Read every value below as a machine-learned estimate of what the stated method would give, not as a calculation or measurement. Some random noise has been added.

For the selenium–palladium complex (Se_F–Pd_i) in calcium fluoride (CaF2) (#225), the surrogate HSE06 binding energy (positive if they attract) (between neutral defects) is 5.66 eV.
If you need the segregation energy (best interface site versus semiconductor bulk, negative values favour pile-up) for a single W interstitial at the interface of Lu5Si3 on Si(100) (remark: an idealized interface), surrogate r²SCAN gives -2.6 eV.
For Sn on Si(100) with one Sn atom in place of a host Si atom at the interface (remark: an idealized interface), the best-site segregation energy (interface minus semiconductor interior) expected from surrogate r²SCAN is about -0.6 eV.
For the complex formed when an extra vanadium atom between lattice sites joins a vacancy decorated with one Al on adjacent substitutional sites in germanium (remark: all defects neutral), the surrogate HSE06 stepwise interstitial binding energy is 2.4 eV.
Entry for a film of Co(0001) on Ta3N5(011) with B at a dose of 1.2e15 cm^-2 at the interface (remark: not checked against measurements): surrogate r²SCAN work of separation = about 2.72 J/m2.
Here the binding energy (positive if they attract) (between neutral defects) for the complex formed by interstitial oxygen and selenium on the oxygen site in IGZO (No. 10, an ordered alloy) is given by surrogate HSE06 as about -0.24 eV.
As for As_{N}–Sr_{Ga} in GaN (gallium mononitride), the pairing energy for neutral pair from neutral constituents (positive if bound) with surrogate HSE06 comes out at -0.50 eV.
As for the Ir(111)/RuO2(101) junction incorporating 11.3 F atoms per square nanometre (remark: this method has passed no lab check, and failed one on pairs that react), the relaxed separation work with surrogate r²SCAN+rVV10 comes out at about 1.12 J/m2.
The short answer is that the surrogate HSE06 E$_{b}$ (positive if bound) for neutral defects for the C$_\text{O}$–Ti$_\text{Hf}$ center in HfO$_{2}$ (No. 29) is about 0.85 eV.
The surrogate HSE06 data give the binding energy of the complex for neutral defects (positive if bound) for the (Nb_Si + Mo_Si) complex in diamond cubic Si (No. 227) as 3.0 eV.
For reference, the surrogate r²SCAN interface segregation energy (lowest-energy interface site minus semiconductor bulk site) for substitutional Se where NiSi meets SiGe(100) (remark: an idealized interface) is about -2.27 eV.
The E_bind (isolated defects minus complex) for neutral pair from neutral constituents that surrogate HSE06 assigns to Ge on Zr's site next to interstitial Mn in monoclinic ZrO2 (P21/c) is about 1.61 eV.
